## monoclinic Cr3C2 in P21/m, C–Cr antisite pair, charge: 0
ML-r²SCAN results
site-exchange energy for two neighboring atoms: 6.27 eV

## Zn5Se4S in R3m
ML-r²SCAN results
average linear thermal expansion coefficient at 300 K: 7.8 ppm/°C

## trigonal GdLiTe2 in P3m1
ML-r²SCAN results
electron band mass: 1.04 mₑ

## orthorhombic Zn3La2Ge in Fmmm
ML-r²SCAN results
formation enthalpy: -0.59 eV atom⁻¹

## Li0.56B0.37Al0.07O0.94 glass
ML-r2SCAN+rVV10 results
remark: a learned potential made the glass
formation energy per atom (E_form): -2.56 eV atom⁻¹

## monoclinic Ba12Sr4LaGe3BiTe10 in C2/m, 300 K
ML-r2SCAN+rVV10 results
lattice thermal conductivity κ_l in the absence of isotopic disorder: 1.89 W/m-K

## triclinic Tl2Nb3TaO11 in P-1
ML-r²SCAN results
estimated bandgap: 2.46 eV

## ScB12 contact to AlGaN2 (10-10)
ML-r²SCAN results
interface energy per unit area: 1.75 J m-2

## triclinic C10H18Zn3N4O16P4 in P-1
ML-HSE results
estimated bandgap: 5.54 eV

## As71S29 glass
an ML model of a learned potential results
mass density: 3.82 g/cm³

## monoclinic CuSi6N4 in Cc, neutral N monovacancy, under nitrogen-rich conditions
ML-r²SCAN results
formation energy: 3.99 eV

## rhombohedral NiAs2TeSe3 in R-3m
ML-r2SCAN+rVV10 results
remark: without LO-TO splitting
ω_max(Γ): 263 1/cm

## ScPtGe in Pnma, Pt and Sc on each other's sites, charge: 0
ML-r²SCAN results
site-exchange energy for two neighboring atoms: 2.93 eV

## rhombohedral Y2Se3 in R-3c, (0001) slab
ML-r²SCAN results
E_surf: 0.32 J m-2

## monoclinic Bi2Pd2Co in C2, (111) slab
ML-r²SCAN results
E_surf: 0.69 J m-2

## monoclinic PbLi2O3 in C2/m, O vacancy migration, ion charge: -2, path: the easiest
ML-HSE06 on a learned potential's paths results
diffusion energy barrier: 0.63 eV

## tetragonal ScBaGe in I41/a, (100) slab
ML-r2SCAN+rVV10 results
electron work function: 2.56 eV

## orthorhombic SnCaBa in Pnma, 300 K
ML-r²SCAN results
lattice thermal conductivity κ_l in the absence of isotopic disorder: 1.70 W/m-K

## tetragonal NbPd3 (001)/tetragonal AgYTe2 (101) interface
ML-r2SCAN+rVV10 results
remark: this method failed a lab check
work of separation: 2.16 J m-2

## monoclinic PdCuCd2O4 in P21/c
ML-r²SCAN results
effective mass of a hole (m*_h): 2.01 mₑ

## amorphous Zn46In31Ga15Si8 oxide
ML-r²SCAN results
remark: a learned potential made the glass
low-frequency dielectric constant: 13.0

## tetragonal In7Al9SrAs16 in P-4m2, Al vacancy migration, ion charge: 3, path: the easiest
ML-HSE06 on a learned potential's paths results
diffusion energy barrier: 1.87 eV

## triclinic SrCa3Sb2O9 in P-1
ML-HSE results
ε_∞: 3.41

## Ga28Ge20Se52 glass
ML-r²SCAN results
remark: a learned potential made the glass
low-frequency dielectric constant: 13.8